# A fitted model's guesses (not simulated directly)

When TaSn on amorphous HfSiO4 is calculated with ML-r2SCAN meta-GGA (remark: a learned potential made the glass; this method failed a lab check), the effective work function is 4.69 eV.
We ran ML-HSE06 with spin–orbit coupling on the Al$_{x}$Ga$_{1-x}$Sb (x = 0.3125)/InAs$_{1-x}$P$_{x}$ (x = 0.8125) heterojunction, coherently strained to (110)-oriented GaSb (remark: this method failed a lab check) and found that its hole barrier from the first layer into the second is 0.68 eV.
We ran ML-r2SCAN+U on RbV(NO$_{4}$)$_{2}$ (P-1) and found that its electron effective mass is 9.0 electron masses.
We ran ML-r2SCAN meta-GGA on a single scandium impurity atom in bcc tungsten and found that its heat of solution from its element is 0.17 eV.
When sodium stannate (Cmcm) is calculated with ML-r2SCAN meta-GGA, the bulk modulus is 69 GPa.
We ran ML-r2SCAN meta-GGA on amorphous Sb73Ta27 oxynitride with 37% N (remark: a learned potential made the glass) and found that its formation energy is -1.44 eV/atom.
When an YSi$_{2}$(10-10) [P6/mmm]/HfZrO$_{4}$(001) [P-1] [baddeleyite (001)] junction is calculated with ML-r2SCAN+rVV10 (remark: this method failed a lab check), the work of separation is 1.17 J/m².
We ran ML-r2SCAN meta-GGA on Hf$_{2}$Ga (I4/mcm) and found that its phonon-limited resistivity at 300 K is 36.3 μΩ cm.
When largely disordered V$_{3}$Cr/a-HfO$_{2}$, interfacial oxygen 4.5 nm⁻² is calculated with ML-r2SCAN meta-GGA (remark: a learned potential made the glass), the unrelaxed work of separation is 3.46 J/m².
When NaCuGaF$_{6}$ (Pnma) is calculated with ML-r2SCAN+U, the predicted band gap is 2.86 eV.
When Cu$_{5}$O$_{4}$Br$_{2}$ (110) (Ibam) (from the bulk band edges) is calculated with ML-r2SCAN meta-GGA, the ionization energy is 5.91 eV.
When amorphous SrO on Ga2AsSb is calculated with ML-r2SCAN with hybrid band edges (remark: a learned potential made the glass; this method failed a lab check), the electron barrier is 1.49 eV.
When oxygen vacancy diffusion in SrVSi$_{2}$O$_{6}$ (C2/c) (ion charge: -2, path: the easiest) is calculated with ML-r2SCAN on a learned potential's paths, the migration barrier is 1.30 eV.
We ran ML-GW (G0W0@r2SCAN) on GeP2 (P21/c) and found that its predicted band gap is 1.92 eV.
We ran ML-r2SCAN meta-GGA on TbOCo$_{3}$ (Pm-3m) and found that its phonon-limited resistivity at 300 K is 38.3 μΩ cm.
We ran ML-r2SCAN with HSE06 band edges on Ga$_{2}$AsSb(110) covered by PtIn$_{2}$ (remark: this method failed a lab check) and found that its electron barrier is 0.23 eV.
We ran ML-r2SCAN+rVV10 on a film of Ni(111) on Ta$_{2}$O$_{5}$(110) (remark: this method failed a lab check) and found that its work of separation is 1.39 J/m².
When the (101) surface of ScAsTe (P4/nmm) is calculated with ML-r2SCAN meta-GGA, the work function is 5.01 eV.
When interstitial copper in LiCuO$_{2}$ (Cmcm) (growth conditions giving the lowest defect formation energy) is calculated with ML-r2SCAN with HSE06 band edges (remark: further charges may be stable), the formation energy with Fermi level in mid gap is 1.57 eV.
When C$_{6}$H$_{10}$N$_{4}$O$_{4}$ (P-1) is calculated with ML-r2SCAN meta-GGA, the shear modulus is 7.8 GPa.
When the (11-24) surface of CuMoO3 (P-6m2) is calculated with ML-r2SCAN meta-GGA, the surface energy is 0.77 J/m².
We ran ML-r2SCAN+rVV10 with HSE06 band edges on a film of PdS$_{2}$(001) [Pbca] on ScPdSb(110) [F-43m] and found that its valence offset (film less substrate) is -0.64 eV.
We ran ML-r2SCAN+U and HSE06 on Ti$_{2}$Nd$_{4}$O$_{9}$ (P-3c1) and found that its electronic permittivity is 4.64.
When ZrAg on ZnO(0001) is calculated with ML-r2SCAN meta-GGA, the interface energy is -3.28 J/m².